Estimates from a network trained on simulations for known or invented materials:

We ran ML-r²SCAN on Y4Zn3Ag6Hg3N2Cl18 (P21/c, #14) and found that its mdh* is 2.66 mₑ. When K3MnO2 (P41212, #92) is calculated with ML-r²SCAN, the mdh* is 16.4 mₑ. When Mg3SbP (Pba2) is calculated with ML-r²SCAN+rVV10, the mdh* is 0.98 mₑ. When La2H4Te (R-3m, #166) is calculated with ML-r²SCAN, the mdh* is 1.40 mₑ. We ran ML-r²SCAN+U on Ba2GePuO6 (I4/mmm, #139) and found that its mdh* is 5.4 mₑ. We ran ML-r²SCAN on LiNb(BO3)2 (R-3, #148) and found that its mdh* is 5.7 mₑ. We ran ML-r²SCAN+rVV10 on RuSi8As8S7 (Ama2, #40) and found that its mdh* is 3.76 mₑ. When AgTa(AsO4)2 (P-3m1) is calculated with ML-r²SCAN, the mdh* is 13.5 mₑ.